Estimates, from a fitted model

Columns: ML-estimated elastic constant c12 [GPa]; ML-estimated Debye temperature [kelvin]; ML-estimated volume per atom [Å³]
NRu₃: 210 400 11.84
Hf0.93Y0.07O1.909: 150 460 11.52
Au₂F₈Sr: 19 170 16.14
Cu₀.₈₈Au₀.₁₂: 130 310 12.45
Pr₆CsN₃Cl₁₀: 28 220 25.6
CsNbI₆: 6.7 97 42.6
Li0.92Er0.08: 11 260 22.5
Nb₀.₇Mo₀.₃: 150 320 17.16
cubic K₂TiBr₃Cl₃ (space group Fm-3m, cubic): 12 170 28.9
B₂CNi₂Zr: 180 520 10.08
Pr₃YTiO₈: 100 440 13.99
Cs0.5Na0.5Cd13: 28 190 23.5
Rh0.9Cr0.1: 150 470 13.69
TbTe₅: 8 140 32.8
Fe₀.₁₅Ni₀.₈₅Si₂: 130 520 13.07
CeZn₄: 44 260 19.26